Formula, Space group, System, Theory, Remark, Result
"amorphous Te-La (15 at.% La, balance Te)", -, -, ML-r2SCAN with HSE06's shift, a learned potential made the glass; this method failed a lab check, predicted Tauc bandgap Eg 0.80 eV
Pd-Ir compound PdIr2, No. 127, (203) surface, ML-r2SCAN meta-GGA, -, WF 5.32 eV